Properties predicted by machine learning (not simulated directly):

amorphous La-Ti-O (cation ratio La:Ti = 84:16) by ML-r2SCAN with HSE06's shift (remark: a learned potential made the glass; this method failed a lab check) → predicted Tauc gap energy ET 4.68 eV
amorphous magnesium zirconium aluminum oxide (Mg₀.₆₆Zr₀.₁₉Al₀.₁₅O₁.₂₆₅) by ML-r2SCAN with HSE06's shift (remark: a learned potential made the glass; this method failed a lab check) → predicted Tauc gap energy ET 5.19 eV
amorphous boron lead oxide (B₀.₆₉Pb₀.₃₁O₁.₃₄₅) by ML-r2SCAN with HSE06's shift (remark: a learned potential made the glass; this method failed a lab check) → predicted Tauc gap energy ET 4.34 eV
amorphous silicon phosphorus boron zirconium oxide (Si₀.₄₃P₀.₂₄B₀.₂₁Zr₀.₁₂O₂.₀₁₅) by ML-r2SCAN with HSE06's shift (remark: a learned potential made the glass; this method failed a lab check) → predicted Tauc gap energy ET 6.12 eV
amorphous hafnium aluminum silicon oxide (Hf₀.₆₁Al₀.₂₁Si₀.₁₈O₁.₈₉₅) by ML-r2SCAN with HSE06's shift (remark: a learned potential made the glass; this method failed a lab check) → predicted Tauc gap energy ET 5.75 eV
amorphous bismuth zirconium oxide (Bi₀.₅₆Zr₀.₄₄O₁.₇₂) by ML-r2SCAN with HSE06's shift (remark: a learned potential made the glass; this method failed a lab check) → predicted Tauc gap energy ET 3.49 eV
amorphous Zr₂₇.₄Y₁₀.₆O₄₄.₆N₁₇.₄ by ML-r2SCAN with HSE06's shift (remark: a learned potential made the glass; this method failed a lab check) → predicted Tauc gap energy ET 3.45 eV
amorphous Li-Te-In (35 at.% Te and 13 at.% In, balance Li) by ML-r2SCAN with HSE06's shift (remark: a learned potential made the glass; this method failed a lab check) → predicted Tauc gap energy ET 1.99 eV
amorphous tellurium barium tungsten oxide (Te₀.₄₈Ba₀.₄₆W₀.₀₆O₁.₆) by ML-r2SCAN with HSE06's shift (remark: a learned potential made the glass; this method failed a lab check) → predicted Tauc gap energy ET 3.87 eV
amorphous zirconium yttrium silicon oxide (Zr₀.₆₃Y₀.₃₂Si₀.₀₅O₁.₈₄) by ML-r2SCAN with HSE06's shift (remark: a learned potential made the glass; this method failed a lab check) → predicted Tauc gap energy ET 5.23 eV
amorphous Si23Pb39S38 by ML-r2SCAN with HSE06's shift (remark: a learned potential made the glass; this method failed a lab check) → predicted Tauc gap energy ET 1.11 eV
amorphous hafnium tungsten aluminum tantalum oxide (Hf₀.₄₈W₀.₂₈Al₀.₁₈Ta₀.₀₆O₂.₂₂) by ML-r2SCAN with HSE06's shift (remark: a learned potential made the glass; this method failed a lab check) → predicted Tauc gap energy ET 4.22 eV
amorphous Ge6Te74Se20 by ML-r2SCAN with HSE06's shift (remark: a learned potential made the glass; this method failed a lab check) → predicted Tauc gap energy ET 0.61 eV
amorphous tantalum silicon zirconium hafnium oxide (Ta₀.₃₂Si₀.₂₇Zr₀.₂₁Hf₀.₂O₂.₁₆) by ML-r2SCAN with HSE06's shift (remark: a learned potential made the glass; this method failed a lab check) → predicted Tauc gap energy ET 5.06 eV
amorphous Te-Si-Ga (24 at.% Si and 14 at.% Ga, balance Te) by ML-r2SCAN with HSE06's shift (remark: a learned potential made the glass; this method failed a lab check) → predicted Tauc gap energy ET 1.12 eV
amorphous tantalum silicon hafnium oxide (Ta₀.₅₃Si₀.₃₃Hf₀.₁₄O₂.₂₆₅) by ML-r2SCAN with HSE06's shift (remark: a learned potential made the glass; this method failed a lab check) → predicted Tauc gap energy ET 4.98 eV
amorphous Sb-Se-Ga (46 at.% Se and 8 at.% Ga, balance Sb) by ML-r2SCAN with HSE06's shift (remark: a learned potential made the glass; this method failed a lab check) → predicted Tauc gap energy ET 0.77 eV
amorphous Zr77Hf17Se6 oxide by ML-r2SCAN with HSE06's shift (remark: a learned potential made the glass; this method failed a lab check) → predicted Tauc gap energy ET 4.87 eV
amorphous silicon aluminum calcium oxide (Si₀.₅₁Al₀.₃₄Ca₀.₁₅O₁.₆₈) by ML-r2SCAN with HSE06's shift (remark: a learned potential made the glass; this method failed a lab check) → predicted Tauc gap energy ET 6.57 eV
amorphous Si46Lu26Ta20La8 oxide by ML-r2SCAN with HSE06's shift (remark: a learned potential made the glass; this method failed a lab check) → predicted Tauc gap energy ET 5.36 eV
amorphous Al39Si31Hf21Zr9 oxynitride with 41% N by ML-r2SCAN with HSE06's shift (remark: a learned potential made the glass; this method failed a lab check) → predicted Tauc gap energy ET 3.99 eV
glassy HfO2-GeO2-Ta2O5 (39.8 mol% GeO2 and 17 mol% Ta2O5, balance HfO2) by ML-r2SCAN with HSE06's shift (remark: a learned potential made the glass; this method failed a lab check) → predicted Tauc gap energy ET 5.05 eV
amorphous Al73Ni15Zr7Si5 oxynitride with 40% N by ML-r2SCAN with HSE06's shift (remark: a learned potential made the glass; this method failed a lab check) → predicted Tauc gap energy ET 3.82 eV
amorphous La-Zr-O (cation ratio La:Zr = 93:7) by ML-r2SCAN with HSE06's shift (remark: a learned potential made the glass; this method failed a lab check) → predicted Tauc gap energy ET 4.91 eV
amorphous Al33B25Zn23W19 oxynitride with 8% N by ML-r2SCAN with HSE06's shift (remark: a learned potential made the glass; this method failed a lab check) → predicted Tauc gap energy ET 4.26 eV
amorphous Si-Se-Y (31 at.% Se and 19 at.% Y, balance Si) by ML-r2SCAN with HSE06's shift (remark: a learned potential made the glass; this method failed a lab check) → predicted Tauc gap energy ET 1.80 eV
amorphous Sn17Te45Se38 by ML-r2SCAN with HSE06's shift (remark: a learned potential made the glass; this method failed a lab check) → predicted Tauc gap energy ET 0.69 eV
amorphous La₂₄.₃Ca₂₁.₆O₄₆N₈.₁ by ML-r2SCAN with HSE06's shift (remark: a learned potential made the glass; this method failed a lab check) → predicted Tauc gap energy ET 3.02 eV
amorphous Ta-Te-W-O (cation ratio Ta:Te:W = 87:7:6) by ML-r2SCAN with HSE06's shift (remark: a learned potential made the glass; this method failed a lab check) → predicted Tauc gap energy ET 4.39 eV
amorphous Ge-Cu-Nb (34 at.% Cu and 26 at.% Nb, balance Ge) by ML-r2SCAN with HSE06's shift (remark: a learned potential made the glass; this method failed a lab check) → predicted Tauc gap energy ET 2.40 eV
amorphous tungsten zirconium oxide (W₀.₅₃Zr₀.₄₇O₂.₅₃) by ML-r2SCAN with HSE06's shift (remark: a learned potential made the glass; this method failed a lab check) → predicted Tauc gap energy ET 4.18 eV
amorphous hafnium potassium oxide (Hf₀.₇₁K₀.₂₉O₁.₅₆₅) by ML-r2SCAN with HSE06's shift (remark: a learned potential made the glass; this method failed a lab check) → predicted Tauc gap energy ET 5.43 eV